# Predictions of a model fitted to DFT (not simulated directly)

[ML-r2SCAN meta-GGA] Ni1 Pt1 Ta1(1 1 0) slab (space group I-4m2, tetragonal): surface energy = 2.12 J/m2
[ML-r2SCAN meta-GGA] YMnGe (space group Pnma), (001) surface: surface energy = 1.49 J/m2